Estimates for ideal, clean interfaces

ML-r2SCAN+rVV10 predicts that the α-MoGe₂(001)/orthorhombic YGe₃(001) interface has a work of separation of 2.4 J/m². ML-r2SCAN+rVV10 gives the antifluorite Rh₂P(100)/tetragonal TiAlN₂(110) [rock salt (100)] interface a work of separation of 3.3 J/m². ML-r2SCAN+rVV10 predicts that the hexagonal SrPd₅(0001)/CsCl-type NdZn(111) interface has a work of separation of 4 J/m². ML-r2SCAN+rVV10 gives the rock-salt SrPo(100)/tetragonal ZnP₂(001) interface a work of separation of 1 J/m². ML-r2SCAN+rVV10 predicts that the cubic MgPd(100)/tetragonal FeF₂(001) interface (remark: this method failed a lab check: work of separation) has a work of separation of 2.1 J/m². ML-r2SCAN+rVV10 gives the tetragonal Ba₂HfS₄(001)/cubic K₂PtCl₆(111) interface a work of separation of 0.4 J/m². ML-r2SCAN+rVV10 gives the cubic SnF₃(100)/tetragonal Rb₂CaH₄(001) interface a work of separation of 0.9 J/m². ML-r2SCAN+rVV10 gives P42/mnm CoGa3(100) on P63/mmc Be(0001) a work of separation of 2.2 J/m². ML-r2SCAN+rVV10 gives the cubic RhSi(110)/tetragonal YSi₂(001) interface a work of separation of 2.3 J/m². ML-r2SCAN+rVV10 predicts that the bcc Li(110)/cubic HfN(100) interface has a work of separation of 1.4 J/m². ML-r2SCAN+rVV10 predicts that the hexagonal Sc₅Si₃(0001)/α-Ti₃AlC₂(0001) interface has a work of separation of 3.4 J/m². ML-r2SCAN+rVV10 gives the hexagonal Mg(101̄1)/monoclinic SrBi₂O₄(100) interface (remark: this method failed a lab check: work of separation) a work of separation of 0.4 J/m².